Estimated by a model fitted to DFT

| compound | theory | remark | ideal work of separation [J/m²] |
|---|---|---|---|
| antiperovskite Ti3AlN(100) on hexagonal CaAgAs(10-10) | ML-estimated r²SCAN+rVV10 | this method failed a lab check: work of separation | 2.35 |
| P6/mmm YB2(11-20) on P21/c Ba2Bi2O5(10-1) | ML-estimated r²SCAN+rVV10 | this method failed a lab check: work of separation | 1.81 |
| bcc W(100) on orthorhombic Ag3Sn(100) | ML-estimated r²SCAN+rVV10 | - | 3.2 |
| D03 Fe3Al(100) on α-NdB3O6(10-1) | ML-estimated r²SCAN+rVV10 | this method failed a lab check: work of separation | 1.09 |
| hexagonal Cr2AlC(0001) on cubic ScPd3(111) | ML-estimated r²SCAN+rVV10 | - | 4.56 |
| monoclinic TaTe2(20-1) on trigonal PtSe2(0001) | ML-estimated r²SCAN+rVV10 | - | 0.38 |
| CuZn(110)/KCl(110) (rock salt structure) interface | ML-estimated r²SCAN+rVV10 | this method failed a lab check: a work of adhesion's change between two substrates | 0.42 |
| Pmmn Cu3Al(021) on P63/mmc Ta2AlC(0001) | ML-estimated r²SCAN+rVV10 | - | 4.41 |
| fcc Au(110) on β-TeO3(01-12) | ML-estimated r²SCAN+rVV10 | this method failed a lab check: work of separation | 1.77 |
| Fm-3m Au(111) on Im-3m Na(110) | ML-estimated r²SCAN+rVV10 | - | 1.66 |
| Fm-3m ZrB12(110) on Fdd2 Y3Ge5(001) | ML-estimated r²SCAN+rVV10 | - | 2.15 |
| fcc Ni(110) on monoclinic Ir4Si5(10-1) | ML-estimated r²SCAN+rVV10 | - | 3.82 |
| P42/mnm MoO2(100) on I-42m V3S(101) | ML-estimated r²SCAN+rVV10 | - | 3.16 |
| body-centered tetragonal In(101) on bcc Cr(111) | ML-estimated r²SCAN+rVV10 | - | 2.58 |
| Ce(111)/Sc-terminated ScB2(0001) (aluminium diboride structure) interface | ML-estimated r²SCAN+rVV10 | this method has passed no lab check, and failed one on pairs that react | 2.23 |
| hcp Lu(10-10) on hexagonal NbN(10-10) | ML-estimated r²SCAN+rVV10 | - | 3.81 |